Formula; Space group; System; Method; Remark; Result
La3SrPt; C2/m; -; ML-r²SCAN+rVV10; -; modulus of elasticity in shear 12.9 GPa
monoclinic B2F12Se2TlY3; P2/m; -; ML-DFT-r2SCAN; -; electron band mass 1.37 m₀
cubic Be4RuSi6Ti5; Pn-3; -; ML-DFT-r2SCAN; -; modulus of elasticity in shear 113 GPa
triclinic ordered NO2Br0.5Cl2.5; P-1; -; ML-r²SCAN+rVV10; -; electron band mass 3.7 m₀
monoclinic K4O4Ti; Pm; -; ML-DFT-HSE06; -; predicted bandgap 4.76 eV
a-ZrO2 covered by Sr3Al; -; -; ML-DFT-r2SCAN; a learned potential made the glass; work of separation W_sep without relaxation 3.03 J/m²
trigonal Se2Sn; P-3m1; Ti-for-Sn substitution; ML-DFT-HSE06; further charges may be stable; E(+1/0) - E_VBM 0.03 eV
a-Al2O3 covered by crystalline Ni3Ir; -; -; ML-DFT-r2SCAN; "a learned potential made the glass; this method failed a lab check"; Φm,eff 4.99 eV
a-SiO2/(Ti,Lu)Ox/a-HfO2 (Ti:Lu = 75:25 in the interlayer); -; -; ML-DFT-r2SCAN; "a learned potential made the glass; this method failed a lab check; the HfO2 is largely crystalline"; Vth shift -0.063 V
BiRu2Zn; P4mm; -; ML-DFT-HSE06; -; predicted bandgap 0.00 eV
cubic BeN8Ni8Si7; F-43m; (310)-oriented surface; ML-DFT-r2SCAN; -; specific surface energy 1.68 J/m²
a-Ge–Sb–Te–Se (17 at.% Ge, 25 at.% Sb, 11 at.% Te and 47 at.% Se); -; -; ML-r²SCAN+D3; a learned potential made the glass; energy of formation per atom -0.13 eV per atom
Nb2O(PO4)2; Cmce; Nb on P's site; ML-r²SCAN with HSE06 band edges; further charges may be stable; E(+1/0) - E_VBM 0.48 eV
tetragonal GaInMgTe4; I-4; (110)-oriented surface; ML-DFT-r2SCAN; -; specific surface energy 0.40 J/m²
KNbO3/BaZrO3 heterostructure, coherently strained to (001)-oriented GdScO3; -; -; an ML model of a dielectric-dependent hybrid + spin-orbit coupling; this method failed a lab check; Ec(second layer) - Ec(first layer) 2.03 eV
a-Ga–As–Te (16 at.% Ga, 11 at.% As and 73 at.% Te); -; -; ML-r²SCAN with HSE06's shift; "a learned potential made the glass; this method failed a lab check"; predicted optical band gap (Tauc) 0.68 eV